Rough figures, taken from calculations and perturbed at random.

Approximate HSE (+/0) level relative to the valence band maximum for the beryllium-vacancy pair (Be_Al–Vac_Al) in wurtzite aluminum nitride (remark: Be_Al–v_Al(+1) can rearrange into a lower defect; the host may rearrange around Be_Al–v_Al(+1); Be_Al–v_Al can rearrange into a lower defect): about 1.2 eV.
The approximate r²SCAN result for the lowest energy found relative to the nearest-neighbour configuration for defects 4.33 Å apart in charge state 0 of the fluorine-zinc pair (F_O–Zn_Al) in sapphire (aluminum oxide) is about 0.5 eV.
Using approximate r2SCAN+rVV10, we find that the interfacial work of separation for a film of orthorhombic GeS(100) on zinc-blende AlSb(110) is 0.22 J m⁻².
Here the work per unit area to separate the interface without relaxation for the interface between crystalline Ni and a-HfO2, interfacial oxygen 4.5 nm⁻² (remark: a learned potential made the glass) is given by approximate r²SCAN as about 2.52 J m⁻².
For C in place of Ge or Si at the interface of Si0.5Ge0.5 on Si(001) (0.84×10¹⁴ per cm²) (remark: the alloy is an ordered stand-in), approximate r²SCAN gives the band offset shift (Si0.5Ge0.5 − Si) as -0.01 eV.
The change in n-type Schottky barrier height for the Ga-for-Si substitution at plane 3, site 4 (4-fold coordinated by Si) in a-Ti0.33Si0.67-on-Si contact sample 2, according to approximate HSE06+SOC, is 0.29 eV.
The Ec(BAs) - Ec(Ge) obtained with approximate r2SCAN+rVV10 with HSE06 band edges for cubic BAs(111)B on cubic Ge(111) is about 0.8 eV.
With exchange and correlation described by approximate HSE, the (2+/0) level relative to the valence band maximum for the hafnium-hydrogen pair (Hf_Al–H_i) in theta-aluminum oxide is about 3.5 eV.
The table lists the approximate HSE complex binding energy (C_Ga^+ + In_Ga^0 + e⁻ ⇌ (C_Ga-In_Ga)^0, > 0 is attractive) for the carbon-indium pair (C_Ga–In_Ga) in wurtzite gallium nitride as 0.83 eV.
According to approximate r²SCAN, the ΔE vs. main interface site (Al site, AlAs atomic layer 1) for Sc in place of Al or Ga at the interface of AlAs on GaAs(001) (1.56×10¹⁴ per cm²) equals 0.04 eV.
This section concerns the hafnium-phosphorus pair (Hf_Si–P_Si) in beta-silicon nitride, whose complex binding energy (neutral pair from neutral constituents, > 0 is attractive) in approximate HSE is 1.48 eV.
[approximate r²SCAN] The lowest energy found relative to the nearest-neighbour configuration for defects 4.37 Å apart in charge state -4 for the calcium-vacancy pair (Ca_Al–Vac_Al) in wurtzite aluminum nitride (remark: Ca_Al–v_Al(-4) may not be converged; Ca_Al–v_Al can rearrange into a lower defect) is about 0.3 eV.
The approximate HSE number for the transfer energy from bulk Ge to bulk GaAs of Cu as an interstitial at the interface of GaAs on Ge(110) (1.46×10¹⁴ per cm²) (remark: another sort of site lies lower) is about 0.25 eV.
Density functional theory with approximate r2SCAN+rVV10 with HSE06 band edges puts the Ec(PtTeS) - Ec(TiNBr) for PtTeS on TiNBr at about 0.1 eV.
For As_Ge or As_Si at the Ge/Si0.25Ge0.75(001) heterointerface (0.79×10¹⁴/cm²) (remark: the alloy is an ordered stand-in), approximate r²SCAN gives the E_seg (relative to bulk Si0.25Ge0.75) as -0.1 eV.
Approximate HSE predicts the energy of the highest saddle point for an impurity jump for vacancy-assisted diffusion of substitutional sulfur on silicon sites in diamond-cubic silicon (neutral) (remark: By r2SCAN's final energies the form with 2 unpaired electrons is 0.03 eV lower, but its own barrier failed a test; By HSE06's final energies the form with 2 unpaired electrons is 0.12 eV lower, but its own barrier failed a test) to be about 1.64 eV.
Within approximate PBE0, the complex binding energy (Li_Al^0 + Zn_Al^0 ⇌ (Li_Al-Zn_Al)^0, > 0 is attractive) for the lithium-zinc pair (Li_Al–Zn_Al) in wurtzite aluminum nitride comes to 0.22 eV.
With the approximate HSE functional, the transfer energy from bulk Si to bulk Si0.5Ge0.5 for interstitial Li at the Si0.5Ge0.5/Si(111) interface (1.95×10¹⁴/cm²) (remark: the alloy is an ordered stand-in) works out to about 0.01 eV.
